ML-estimated thermal conductivity of Zn0.96Cd0.04S at 300 K: 5.9 W/(m K)
ML-estimated thermal conductivity of Sr6LiRu3ClO14 at 300 K: 1.1 W/(m K)
ML-estimated thermal conductivity of Rb3NbS2.61Se1.39 at 300 K: 0.8 W/(m K)
ML-estimated thermal conductivity of GaAs0.87P0.13 at 300 K: 15 W/(m K)
ML-estimated thermal conductivity of V0.2Ta0.8O2 at 300 K: 2.0 W/(m K)
ML-estimated thermal conductivity of NdIO at 300 K: 2.9 W/(m K)
ML-estimated thermal conductivity of C6Cl5O8Sc at 300 K: 2.7 W/(m K)
ML-estimated thermal conductivity of Zn1.007Te0.945Sb0.0461As0.0029 at 300 K: 8 W/(m K)
ML-estimated thermal conductivity of SnSr3 at 300 K: 0.74 W/(m K)
ML-estimated thermal conductivity of LiAg5Te3 at 300 K: 0.38 W/(m K)
ML-estimated thermal conductivity of ZrBS2 at 300 K: 19 W/(m K)
ML-estimated thermal conductivity of Al0.056Zr1.064Ru0.98Sb0.9 at 300 K: 2.1 W/(m K)